Calculated results with some random noise added

1. SiC (space group F-43m), Ga migration by the vacancy mechanism, 3C, on Si's site, paired with a vacancy of Si, charge -2, unpaired electrons: 3: approximate r2SCAN (remark: The lowest form has the vacancy as far from the guest as the definition allows, so they may repel, and be kept together only by the definition; If the spin changes on the way, to 1 unpaired electrons, the barrier in r2SCAN could be as low as 3.69 eV; If the spin changes on the way, to 1 unpaired electrons, the barrier in HSE06 could be as low as 3.60 eV) 3D migration barrier 3.97 eV